Estimates, from a fitted model

Each compound, then its ML-estimated work function [eV]
Zn0.62Sn1.38N2 = 4.69
KTe3 = 4.27
Ta3Ge = 4.17
Y3Co2SiB = 3.03
cubic Sr0.2Ho0.8 (space group Fm-3m, #225) = 2.84
Rh0.04Pt8.96Os (space group Fm-3m) = 5.65
CrSbO = 4.47
Ge0.2B0.8 = 5.37
BaNbCd3 = 3.27
La0.28Ca0.72B6 = 2.60
BaEr1.7Gd0.3ZnO5 = 4.27
cubic LiTlSi (space group F-43m, #216) = 3.75
In7Pt3Rh3 = 4.49
La1.6Sr1.4Mn2O7 = 3.88
La0.2Ca0.8B6 = 2.63
Fe3BiS3 = 4.72